crystal	space group	system	theory	remark	result
potassium cyanide (KCN)	C2, No. 5	(20-3)-oriented surface	ML-r²SCAN	-	surface energy 0.17 J/m²
Y9C40	P-3m1, No. 164	-	ML-r²SCAN	-	plasma frequency 4.56 eV
AgCrF4	Pmna	-	ML-r²SCAN+U	without LO-TO splitting	highest zone-center phonon 611 cm⁻¹
Os(0001) in contact with SnO(001)	-	-	ML-r²SCAN+rVV10	this method failed a lab check	work of separation 1.96 J/m²
Pa7PtSe16Br7Cl	Cmcm, No. 63	-	ML-HSE06	-	predicted band gap 0.06 eV
Be4Cd7CuAs4I12	Pm, No. 6	-	ML-r²SCAN+rVV10	-	hole mass 0.97 m_e
1L GaTe/VS2 interface	-	-	ML-r²SCAN+rVV10 with HSE06 band edges	this method failed a lab check	electron barrier 1.61 eV
V2NiPt3	Pmm2, No. 25	-	ML-r²SCAN	-	shear modulus 113 GPa